Pt₂Ag₃Au₄ (space group C2/m, #12) by ML-r²SCAN => estimated band gap with SOC 0.00 eV
ZnTe/InₓGa₁₋ₓP (x = 0.6875) interface (substrate: GaSb(001)) by ML-HSE06 + spin-orbit coupling => estimated Eg(In₀.₆₈₇₅Ga₀.₃₁₂₅P) 0.70 eV
Ni₁₅NbTe₄ (space group I4mm, #107) by ML-r²SCAN => degree of spin polarization of the current 16 %
Ti₂SnGePtO₉ (space group P4̄2₁m, #113) by ML-r2SCAN+U+rVV10 shifted to the HSE06 gap => E_onset (direct absorption, α = 1/μm) 2.62 eV
CaTa₄Nb₃ (space group P4/mmm, #123) by ML-r²SCAN => bare intraband plasma frequency ħω_p 4.69 eV
MgNi2RhSi (space group P4/mmm) by ML-r²SCAN => reflectance at 450 nm 48.0 %
YNi₂Al (space group R3̄m, #166) by ML-r²SCAN => maximum integrated spin magnetization within an atomic sphere 0.18 μ_B
ordered Sr₀.₅Ca₀.₅Au₅ (space group Pmmm, #47) by ML-r²SCAN => reflectance at 633 nm 61.8 %
dititanium nitride (space group R3̄m, #166) by ML-r²SCAN => minimum unscreened plasma energy over polarizations 2.91 eV
Ba4RhMn (space group P21/c) by ML-r²SCAN => resistivity–mean free path product along the worst axis 96 ×10⁻¹⁶ Ω m²
La₆B₂O₃Se (space group P4̄, #81) by ML-r2SCAN+rVV10 => formation energy with SOC -1.91 eV/atom
SrCa₂Lu₂O₇ (space group P1̄, #2) by ML-r2SCAN shifted to the HSE06 gap => long-wavelength limit of the optical refractive index n∞ 1.87
Rb₇K₅Te₆ (space group Amm2, #38) by ML-r2SCAN+rVV10 => valence-band separation Ev1 − Ev2 0.004 eV
Sc₃Rh₂Ga₉ (space group Immm, #71) by ML-r²SCAN => imaginary part of the dielectric constant due to interband transitions at 0.75 eV 32.2
Cs2MgSiS4 (space group Fddd) by ML-r2SCAN+rVV10 => net magnetic moment μ 0.000 μB/atom
NaPbCrF₆ (space group R3m, #160) by ML-r2SCAN+U shifted to the HSE06 gap => birefringence in the long-wavelength limit 0.0102
Pt₅Zn₆Sn (space group Immm, #71) by ML-r²SCAN => smallest principal plasma frequency 5.04 eV
Sc2Ga4O9 (space group P-3c1) by ML-r²SCAN => averaged LO-phonon energy ELO 80.4 meV
Li2PaNpO6 (space group R-3) by ML-r2SCAN shifted to the HSE06 gap + spin-orbit coupling => estimated absorption onset energy minus bandgap 0.142 eV
RbHTeOF4 (space group P21) by ML-r²SCAN => estimated change in band gap per unit volumetric strain -0.15 eV
Rb₂PbCe₂S₆ (space group C2/m, #12) by ML-r2SCAN+rVV10 => highest phonon frequency ω_max 297 cm^-1
Ti₄VGa₃ (space group I4/mmm, #139) by ML-r²SCAN => electron spin polarisation at εF -18 %
Fr₂RbEuF₆ (space group Fm3̄m, #225) by ML-r²SCAN => Young's modulus E 36.5 GPa
amorphous Hf64Ti23Ta13 oxide by ML-r2SCAN+rVV10 (remark: a learned potential made the glass) => mean cationic coordination number ⟨CN⟩ 6.20